Estimates for ideal, clean interfaces

TaAs(001)/SrMoO4(001) by surrogate r²SCAN+rVV10 (remark: this method failed a lab check: work of separation) => work of separation 1.93 J/m2
Hf3Ge2(110)/Ho(10-10) by surrogate r²SCAN+rVV10 => work of separation 3.29 J/m2
Bi2Ru2O7(100)/TiSi2(010) [Cmcm] by surrogate r²SCAN+rVV10 => work of separation 2.91 J/m2
Pm-3m LuMg(110) on P6/mmm YSi2(10-11) by surrogate r²SCAN+rVV10 => work of separation 2.31 J/m2
NbRh3(110)/Pd4S(100) by surrogate r²SCAN+rVV10 => work of separation 4.39 J/m2
BaMoO4(112)/Li3As(0001) by surrogate r²SCAN+rVV10 => work of separation 0.64 J/m2
Fd-3m YRh2(110) on I-43m Pd16S7(110) by surrogate r²SCAN+rVV10 => work of separation 3.47 J/m2
SrHfO3(010)/CaZn2As2(10-11) by surrogate r²SCAN+rVV10 => work of separation 1.05 J/m2
ScTe(10-10)/FePt(101) by surrogate r²SCAN+rVV10 => work of separation 1.47 J/m2
Pmmn RuB2(110) on I4/mmm Pt2Si(112) by surrogate r²SCAN+rVV10 => work of separation 3.35 J/m2
PtIn2(110)/BaSrTi2O6(100) [perovskite (110)] by surrogate r²SCAN+rVV10 (remark: this method failed a lab check: work of separation) => work of separation 0.89 J/m2
Fm-3m ZrN(100) on Fm-3m ThP(100) by surrogate r²SCAN+rVV10 => work of separation 1.24 J/m2
Zr(0001)/Li2Te(111) by surrogate r²SCAN+rVV10 (remark: this method failed a lab check: work of separation) => work of separation 0.92 J/m2
Fm-3m ScS(100) on Fd-3m LuRh2(111) by surrogate r²SCAN+rVV10 => work of separation 2.55 J/m2
Pnma Pt3Ge2(101) on Im-3m W(110) by surrogate r²SCAN+rVV10 => work of separation 3.96 J/m2
HoS(100)/K2Se(111) by surrogate r²SCAN+rVV10 (remark: this method failed a lab check: work of separation) => work of separation 0.41 J/m2
Pb(111) on Ta-ended TaN(10−11) (tungsten carbide structure) by surrogate r²SCAN+rVV10 (remark: this method has passed no lab check, and failed one on pairs that react) => work of separation 2.4 J/m2
Ga(010) on YOF(0001) (rhombohedral oxyfluoride structure) by surrogate r²SCAN+rVV10 (remark: this method failed a lab check: a work of adhesion's change between two substrates) => work of separation 0.28 J/m2
PtGe(101)/hexagonal MoTe2(0001) by surrogate r²SCAN+rVV10 (remark: this method failed a lab check: work of separation) => work of separation 0.71 J/m2
P-3m1 Nd2O2Se(01-11) on R-3m Sr2NI(10-11) by surrogate r²SCAN+rVV10 => work of separation 0.72 J/m2
NbGe2(0001)/GaF3(0001) by surrogate r²SCAN+rVV10 (remark: this method failed a lab check: work of separation) => work of separation 1.58 J/m2
I41/amd LuVO4(110) on R-3m RbLuS2(10-11) by surrogate r²SCAN+rVV10 => work of separation 0.4 J/m2
Au(001) on Si-ended Ti3SiC2(0001) (312 MAX structure) by surrogate r²SCAN+rVV10 (remark: this method has passed no lab check, and failed one on pairs that react) => work of separation 2.68 J/m2
Zr(0001)/AgGaTe2(103) by surrogate r²SCAN+rVV10 (remark: this method failed a lab check: work of separation) => work of separation 2.34 J/m2
BaZrO3(110)/ZrOS(110) by surrogate r²SCAN+rVV10 => work of separation 1.68 J/m2
Rh(111)/B-terminated aluminium diboride-structured TaB2(0001) by surrogate r²SCAN+rVV10 (remark: this method has passed no lab check, and failed one on pairs that react) => work of separation 4.65 J/m2
I4/m Ti5Te4(100) on R-3m RbLuO2(10-14) by surrogate r²SCAN+rVV10 (remark: this method failed a lab check: work of separation) => work of separation 0.27 J/m2
Ru2Si(100)/CuSbS2(001) by surrogate r²SCAN+rVV10 (remark: this method failed a lab check: work of separation) => work of separation 2.77 J/m2
CoB(110)/ZrSi2(021) by surrogate r²SCAN+rVV10 => work of separation 3.51 J/m2
P42/n Zr3Si(100) on Pm-3m LaSn3(100) by surrogate r²SCAN+rVV10 => work of separation 2.66 J/m2
LiCl(100)/ZrCoBi(100) by surrogate r²SCAN+rVV10 => work of separation 0.64 J/m2
K(110)/ζ-Fe2N-structured Mo2C(110) by surrogate r²SCAN+rVV10 (remark: this method has passed no lab check, and failed one on pairs that react) => work of separation 1.06 J/m2